Surrogate-model predictions

formula; method; remark; result
fcc Pd(110) on a tetragonal Cr5B3(101) substrate; surrogate r2SCAN+rVV10; -; ideal work of separation (W_sep) 4.8 J/m^2
orthorhombic NbB(010) on a tetragonal Nb5Ge3(110) substrate; surrogate r2SCAN+rVV10; -; ideal work of separation (W_sep) 4.4 J/m^2
cubic Ca(100) on a rhombohedral RbYS2(10-11) substrate; surrogate r2SCAN+rVV10; this method failed a lab check: work of separation; ideal work of separation (W_sep) 0.5 J/m^2
P63/mmc Be(0001) on Pnma Co2Si(001); surrogate r2SCAN+rVV10; -; ideal work of separation (W_sep) 3.5 J/m^2
tetragonal Mn2Au(001) on a trigonal Pr2O2Se(01-11) substrate; surrogate r2SCAN+rVV10; this method failed a lab check: work of separation; ideal work of separation (W_sep) 1.4 J/m^2
hexagonal MgB2(10-11) on an orthorhombic FeAl3Si2(110) substrate; surrogate r2SCAN+rVV10; -; ideal work of separation (W_sep) 2.6 J/m^2
tetragonal ZrO2(001) on a chalcopyrite MgGeAs2(001) substrate; surrogate r2SCAN+rVV10; -; ideal work of separation (W_sep) 0.9 J/m^2
I4/mmm TaNi2(110) on Pmn21 Cu2MgSiSe4(010); surrogate r2SCAN+rVV10; this method failed a lab check: work of separation; ideal work of separation (W_sep) 1.7 J/m^2
rhombohedral NaNO3(10-11) on a monoclinic YTaO4(001) substrate; surrogate r2SCAN+rVV10; -; ideal work of separation (W_sep) 0.6 J/m^2
P63/mmc AlTi4N3(0001) on P3121 GeO2(10-11); surrogate r2SCAN+rVV10; this method failed a lab check: work of separation; ideal work of separation (W_sep) 3.4 J/m^2
Pnma Cr3C2(001) on Pm-3m VRh3(100); surrogate r2SCAN+rVV10; -; ideal work of separation (W_sep) 5.8 J/m^2
Pm-3m FeNi3(111) on P4/mbm Nb3B2(110); surrogate r2SCAN+rVV10; -; ideal work of separation (W_sep) 4.6 J/m^2
P42/mnm SnO2(110) on Cmc21 Mg2PN3(100); surrogate r2SCAN+rVV10; -; ideal work of separation (W_sep) 1.1 J/m^2
I4/mcm CuAl2(101) on P63/mmc VP(10-10); surrogate r2SCAN+rVV10; -; ideal work of separation (W_sep) 2.1 J/m^2
fcc Pt(110) on a rhombohedral BaSiF6(11-20) substrate; surrogate r2SCAN+rVV10; this method failed a lab check: work of separation; ideal work of separation (W_sep) 0.4 J/m^2
P6/mmm AlB2(0001) on Pnma SrZnO2(001); surrogate r2SCAN+rVV10; this method failed a lab check: work of separation; ideal work of separation (W_sep) 1.6 J/m^2
P63/mmc RhTe(10-10) on P-3m1 CaMg2Sb2(0001); surrogate r2SCAN+rVV10; this method failed a lab check: work of separation; ideal work of separation (W_sep) 0.6 J/m^2
P42/nmc Nb4O5(100) on R-3m PtTe(0001); surrogate r2SCAN+rVV10; -; ideal work of separation (W_sep) 1.8 J/m^2
P63/mmc BN(0001) on F-43m CdTe(100); surrogate r2SCAN+rVV10; -; ideal work of separation (W_sep) 0.3 J/m^2
Cmcm NbB(001) on P63/mmc AuSn(10-10); surrogate r2SCAN+rVV10; -; ideal work of separation (W_sep) 2.5 J/m^2
trigonal V6C5(0001) on a cubic Xe(111) substrate; surrogate r2SCAN+rVV10; this method failed a lab check: work of separation; ideal work of separation (W_sep) 0.2 J/m^2
fcc Cu(100) on a monoclinic Sr2Ru3O10(10-1) substrate; surrogate r2SCAN+rVV10; -; ideal work of separation (W_sep) 2.2 J/m^2
Fm-3m Au(110) on Fm-3m DyH2(111); surrogate r2SCAN+rVV10; -; ideal work of separation (W_sep) 2.4 J/m^2
tetragonal Zr2Ni(211) on a cubic ZrRu(100) substrate; surrogate r2SCAN+rVV10; -; ideal work of separation (W_sep) 4.8 J/m^2
Fm-3m TbTe(100) on Fd-3m Si(100); surrogate r2SCAN+rVV10; this method failed a lab check: work of separation; ideal work of separation (W_sep) 1.3 J/m^2
Mo(110)–MoSi2(110) (molybdenum disilicide type) interface; surrogate r2SCAN+rVV10; this method has passed no lab check, and failed one on pairs that react; separation work 4.7 J/m^2
Pm-3m TiRu(110) on P63/mmc Ti2AlC(0001); surrogate r2SCAN+rVV10; -; ideal work of separation (W_sep) 4.7 J/m^2
cubic YZn(100) on a hexagonal Ti2GaC(0001) substrate; surrogate r2SCAN+rVV10; -; ideal work of separation (W_sep) 3.5 J/m^2
P213 PtAl(100) on P41212 Ti5Si4(101); surrogate r2SCAN+rVV10; -; ideal work of separation (W_sep) 3.1 J/m^2
Pm-3m ZrRu(100) on Fd-3m PrPt2(111); surrogate r2SCAN+rVV10; -; ideal work of separation (W_sep) 3.9 J/m^2
hexagonal LaZn5(10-10) on a hexagonal Pm(0001) substrate; surrogate r2SCAN+rVV10; -; ideal work of separation (W_sep) 2.5 J/m^2
cubic AuZn(111) on a trigonal AgScSe2(10-10) substrate; surrogate r2SCAN+rVV10; this method failed a lab check: work of separation; ideal work of separation (W_sep) 1.1 J/m^2